Machine-learning estimates, not calculations

{"compound": "Al2O3", "space_group": "C2/m", "system": "Ba migration by the vacancy mechanism, θ-phase, on Al's site, paired with a vacancy of Al, charge -4", "method": "ML-r²SCAN", "migration barrier [eV]": 2.85}
{"compound": "wurtzite gallium nitride", "space_group": "P63mc", "system": "interstitial Ru (Ru_i) diffusion, net charge +4", "method": "ML-predicted HSE06", "migration barrier [eV]": 2.27}
{"compound": "YOF", "space_group": "R-3m", "system": "Au migration by the interstitial mechanism, rhombohedral, charge +2", "method": "surrogate r²SCAN", "migration barrier [eV]": 1.67}
{"compound": "tetragonal zirconia", "space_group": "P42/nmc", "system": "interstitial Fe (Fe_i) diffusion, triply positive", "method": "surrogate r²SCAN", "migration barrier [eV]": 2.33}
{"compound": "ZnS", "space_group": "F-43m", "system": "Hf migration by the interstitial mechanism, zinc-blende, charge +2", "method": "ML-estimated r²SCAN", "migration barrier [eV]": 1.35}
{"compound": "hexagonal lanthanum oxide", "space_group": "P-3m1", "system": "interstitial Bi (Bi_i) diffusion, singly negative", "method": "ML-estimated HSE06", "migration barrier [eV]": 0.77}
{"compound": "rutile germanium dioxide", "space_group": "P42/mnm", "system": "interstitial N (N_i) diffusion, triply positive", "method": "ML-estimated HSE06", "migration barrier [eV]": 1.21}
{"compound": "C54 titanium disilicide", "space_group": "Fddd", "system": "interstitial F (F_i) diffusion", "method": "ML-r²SCAN", "migration barrier [eV]": 0.81}